# Machine-learning estimates for possibly hypothetical materials (not first-principles results)

Calculations on an ErAu2 contact on 3C-SiC(110) with ML-DFT (r2SCAN) yield an energy per unit interface area of 2.24 J/m^2.

Calculations on LaZn on ZnO(000-1) with ML-DFT (r2SCAN) yield an energy per unit interface area of -3.80 J/m^2.

With ML-DFT (r2SCAN), we obtain for a RhGe contact on GaSb(001) an energy per unit interface area of 0.68 J/m^2.

Calculations on Ho on GaP(001) with ML-DFT (r2SCAN) yield an energy per unit interface area of -3.30 J/m^2.

Calculations on a PdSn3 contact on GaSb(001) with ML-DFT (r2SCAN) yield an energy per unit interface area of 0.45 J/m^2.

Calculations on a HfGe2 contact on GaN(0001) with ML-DFT (r2SCAN) yield an energy per unit interface area of 0.56 J/m^2.

Calculations on a TiC contact on Ga2AsP(110) with ML-DFT (r2SCAN) yield an energy per unit interface area of 0.59 J/m^2.

Calculations on a TiC contact on BP(001) with ML-DFT (r2SCAN) yield an energy per unit interface area of 1.05 J/m^2.

Calculations on Sn on 6H-SiC(0001) with ML-DFT (r2SCAN) yield an energy per unit interface area of 1.60 J/m^2.

Calculations on a Gd contact on 4H-SiC(000-1) with ML-DFT (r2SCAN) yield an energy per unit interface area of 0.71 J/m^2.

With ML-DFT (r2SCAN), we obtain for a VPt3 contact on GaAs(001) an energy per unit interface area of 0.57 J/m^2.

Calculations on a ScP contact on 4H-SiC(000-1) with ML-DFT (r2SCAN) yield an energy per unit interface area of 2.09 J/m^2.

With ML-DFT (r2SCAN), we obtain for Gd on In2AsP(001) an energy per unit interface area of -3.58 J/m^2.

Calculations on a ZrRuSi contact on ZnSe(110) with ML-DFT (r2SCAN) yield an energy per unit interface area of 0.58 J/m^2.

Calculations on ScNiGa2 on CdTe(001) with ML-DFT (r2SCAN) yield an energy per unit interface area of 0.36 J/m^2.

With ML-DFT (r2SCAN), we obtain for an Au2Bi contact on GaN(10-10) an energy per unit interface area of 1.16 J/m^2.

Calculations on a CaAg contact on BAs(001) with ML-DFT (r2SCAN) yield an energy per unit interface area of -0.83 J/m^2.

Calculations on a ScAs contact on ZnSe(001) with ML-DFT (r2SCAN) yield an energy per unit interface area of 0.00 J/m^2.

Calculations on an YH2 contact on CdSe(10-10) with ML-DFT (r2SCAN) yield an energy per unit interface area of -1.11 J/m^2.

Calculations on an AuCu3 contact on AlGaAs2(001) with ML-DFT (r2SCAN) yield an energy per unit interface area of 0.92 J/m^2.

With ML-DFT (r2SCAN), we obtain for a Nb contact on In2AsP(110) an energy per unit interface area of -0.39 J/m^2.

Calculations on a PtGa2 contact on InP(001) with ML-DFT (r2SCAN) yield an energy per unit interface area of 0.76 J/m^2.

With ML-DFT (r2SCAN), we obtain for ErH2 on InP(001) an energy per unit interface area of -0.38 J/m^2.

With ML-DFT (r2SCAN), we obtain for a TaSn2 contact on SiGe(001) an energy per unit interface area of 0.92 J/m^2.

Calculations on a ScGa2 contact on GaN(0001) with ML-DFT (r2SCAN) yield an energy per unit interface area of 0.54 J/m^2.

Calculations on a Cr3Si contact on BeTe(110) with ML-DFT (r2SCAN) yield an energy per unit interface area of 2.31 J/m^2.

Calculations on ScCu2Ga on GaAs(001) with ML-DFT (r2SCAN) yield an energy per unit interface area of 0.11 J/m^2.

Calculations on a NiBi2 contact on ZnTe(001) with ML-DFT (r2SCAN) yield an energy per unit interface area of 0.50 J/m^2.

Calculations on BaGe on InGaAs2(001) with ML-DFT (r2SCAN) yield an energy per unit interface area of -0.58 J/m^2.

Calculations on a ScPd2Ga contact on Si(111), with In segregated at the interface with ML-DFT (r2SCAN) yield an energy per unit interface area of 0.35 J/m^2.

Calculations on a Ta5As4 contact on AlAs(001) with ML-DFT (r2SCAN) yield an energy per unit interface area of 1.29 J/m^2.

Calculations on an YPd3 contact on Ga2AsSb(110) with ML-DFT (r2SCAN) yield an energy per unit interface area of 0.12 J/m^2.